# Neural-network predictions (not simulated directly)

Calculations on K on Ba's site in Ba2HfO4 (I4/mmm) (in the growth that favours it most) with ML-r2SCAN with HSE06 band edges (remark: further charges may be stable) yield an energy of defect formation with the Fermi level at the gap centre of -0.59 eV.

Calculations on the S_i defect in RbAu3S2 (P-3m1) (Δμ at the growth limit of lowest defect ΔHf) with ML-r2SCAN with HSE06 band edges (remark: further charges may be stable) yield an energy of defect formation with the Fermi level at the gap centre of 1.15 eV.

Calculations on the P_B defect in In7BP8 (F-43m) (Δμ at the growth limit of lowest defect ΔHf) with ML-r2SCAN+rVV10 with HSE06 band edges (remark: further charges may be stable) yield an energy of defect formation with the Fermi level at the gap centre of 1.30 eV.

With ML-r2SCAN+rVV10 with HSE06 band edges, we obtain for the Si_Al defect in AgMg2AlTe4 (I-42m) (Δμ at the growth limit of lowest defect ΔHf) (remark: further charges may be stable) an energy of defect formation with the Fermi level at the gap centre of 0.89 eV.

With ML-r2SCAN with HSE06 band edges, we obtain for interstitial P in Rb2CuP (Pnma) (in the growth that favours it most) (remark: further charges may be stable) an energy of defect formation with the Fermi level at the gap centre of 1.44 eV.

With ML-r2SCAN with HSE06 band edges, we obtain for the v_N defect in C11H9N5S (P-1) (Δμ at the growth limit of lowest defect ΔHf) (remark: further charges may be stable) an energy of defect formation with the Fermi level at the gap centre of 1.25 eV.

With ML-r2SCAN+rVV10 with HSE06 band edges, we obtain for the La_Cu defect in La3CuSbSe7 (P6_3) (Δμ at the growth limit of lowest defect ΔHf) (remark: further charges may be stable) an energy of defect formation with the Fermi level at the gap centre of 2.17 eV.

Calculations on the Sb_Al defect in GaAl2N3 (Cm) (Δμ at the growth limit of lowest defect ΔHf) with ML-r2SCAN with HSE06 band edges (remark: further charges may be stable) yield an energy of defect formation with the Fermi level at the gap centre of 4.03 eV.

Calculations on the F_S defect in Ba2TeS2 (Fdd2) (Δμ at the growth limit of lowest defect ΔHf) with ML-r2SCAN+rVV10 with HSE06 band edges (remark: further charges may be stable) yield an energy of defect formation with the Fermi level at the gap centre of 1.30 eV.

With ML-r2SCAN with HSE06 band edges, we obtain for the Dy_Ca defect in baghdadite (Ca3ZrSi2O9) (Δμ at the growth limit of lowest defect ΔHf) (remark: further charges may be stable) an energy of defect formation with the Fermi level at the gap centre of -0.96 eV.

With ML-r2SCAN with HSE06 band edges, we obtain for the Zn_Ge defect in ZnGeSb2 (I-42d) (Δμ at the growth limit of lowest defect ΔHf) (remark: further charges may be stable) an energy of defect formation with the Fermi level at the gap centre of 0.09 eV.

Calculations on the Si_B defect in Ca3(BO3)2 (R-3c) (Δμ at the growth limit of lowest defect ΔHf) with ML-r2SCAN with HSE06 band edges (remark: further charges may be stable) yield an energy of defect formation with the Fermi level at the gap centre of 2.06 eV.

With ML-r2SCAN+rVV10 with HSE06 band edges, we obtain for the As_Se defect in PbSe (Fm-3m) (Δμ at the growth limit of lowest defect ΔHf) (remark: further charges may be stable) an energy of defect formation with the Fermi level at the gap centre of 0.15 eV.

With ML-r2SCAN+rVV10 with HSE06 band edges, we obtain for the P_S defect in Bi2OS2 (P4/nmm) (Δμ at the growth limit of lowest defect ΔHf) (remark: further charges may be stable) an energy of defect formation with the Fermi level at the gap centre of 1.40 eV.

Calculations on interstitial H in Cu2BeSnSe4 (I-4) with an ML model of the study of a defect (r2SCAN, against HSE06's band edges) (remark: further charges may be stable) yield a defect formation energy for a midgap Fermi level, minimized over the allowed atomic chemical potentials of 1.70 eV.

Calculations on the Mg_Al defect in Al2O3 (R-3c) with an ML model of the study of a defect (r2SCAN, against HSE06's band edges) (remark: further charges may be stable) yield a defect formation energy for a midgap Fermi level, minimized over the allowed atomic chemical potentials of -0.51 eV.

With ML-r2SCAN with HSE06 band edges, we obtain for the v_O defect in MgCd3O4 (P-43m) (Δμ at the growth limit of lowest defect ΔHf) (remark: further charges may be stable) an energy of defect formation with the Fermi level at the gap centre of -0.41 eV.

With ML-r2SCAN with HSE06 band edges, we obtain for the v_O defect in CsAc2(IO6)(O2) (P2/m) (Δμ at the growth limit of lowest defect ΔHf) (remark: further charges may be stable) an energy of defect formation with the Fermi level at the gap centre of 0.83 eV.

Calculations on the S_As defect in Ca2MgAs2 (Cmc2_1) (Δμ at the growth limit of lowest defect ΔHf) with ML-r2SCAN+rVV10 with HSE06 band edges (remark: further charges may be stable) yield an energy of defect formation with the Fermi level at the gap centre of 0.54 eV.

Calculations on the Ge_P defect in AcP (R-3m) (Δμ at the growth limit of lowest defect ΔHf) with ML-r2SCAN with HSE06 band edges (remark: further charges may be stable) yield an energy of defect formation with the Fermi level at the gap centre of 0.60 eV.

Calculations on the v_P defect in Mg2Si2AsP3 (C2) (Δμ at the growth limit of lowest defect ΔHf) with ML-r2SCAN with HSE06 band edges (remark: further charges may be stable) yield an energy of defect formation with the Fermi level at the gap centre of 2.66 eV.

Calculations on interstitial H in MgPtBe4 (F-43m) with an ML model of the study of a defect (r2SCAN, against HSE06's band edges) (remark: further charges may be stable) yield a defect formation energy for a midgap Fermi level, minimized over the allowed atomic chemical potentials of 1.94 eV.

Calculations on the Te_i defect in Sr7HgTe7 (P4/nmm) (Δμ at the growth limit of lowest defect ΔHf) with ML-r2SCAN+rVV10 with HSE06 band edges (remark: further charges may be stable) yield an energy of defect formation with the Fermi level at the gap centre of 1.69 eV.

Calculations on the Se_Zn defect in Zn4Se3S (Pmn2_1) (Δμ at the growth limit of lowest defect ΔHf) with ML-r2SCAN+rVV10 with HSE06 band edges (remark: further charges may be stable) yield an energy of defect formation with the Fermi level at the gap centre of 1.85 eV.

With ML-r2SCAN+rVV10 with HSE06 band edges, we obtain for the v_Sb defect in Na4CdInSbS2O (P3) (Δμ at the growth limit of lowest defect ΔHf) (remark: further charges may be stable) an energy of defect formation with the Fermi level at the gap centre of 1.16 eV.

With ML-r2SCAN+rVV10 with HSE06 band edges, we obtain for dysprosium substituting for indium in AlInTe<sub>3</sub> (#9) (under the most favorable growth conditions for the defect) (remark: further charges may be stable) an energy of defect formation with the Fermi level at the gap centre of 1.34 eV.

With an ML model of the study of a defect (r2SCAN, against HSE06's band edges), we obtain for the H_i defect in Sr2As7I (P2_13) (remark: further charges may be stable) a defect formation energy for a midgap Fermi level, minimized over the allowed atomic chemical potentials of 1.50 eV.

Calculations on the Ti_i defect in TiSiO4 (I4_1/a) (Δμ at the growth limit of lowest defect ΔHf) with ML-r2SCAN with HSE06 band edges (remark: further charges may be stable) yield an energy of defect formation with the Fermi level at the gap centre of 0.13 eV.

Calculations on the O_i defect in Ga2Pu2O7 (P2_1/c) (Δμ at the growth limit of lowest defect ΔHf) with ML-r2SCAN with HSE06 band edges (remark: further charges may be stable) yield an energy of defect formation with the Fermi level at the gap centre of 1.82 eV.

Calculations on interstitial As in Cs3Ag3As2 (R-3m) (in the growth that favours it most) with ML-r2SCAN+rVV10 with HSE06 band edges (remark: further charges may be stable) yield an energy of defect formation with the Fermi level at the gap centre of 1.67 eV.

With ML-r2SCAN with HSE06 band edges, we obtain for the Ti_i defect in Na4Ta2Ti14O35 (Amm2) (Δμ at the growth limit of lowest defect ΔHf) (remark: further charges may be stable) an energy of defect formation with the Fermi level at the gap centre of -2.72 eV.

With ML-r2SCAN with HSE06 band edges, we obtain for O vacancy in Gd2MgZrO6 (P21/c) (in the growth that favours it most) (remark: further charges may be stable) an energy of defect formation with the Fermi level at the gap centre of -0.36 eV.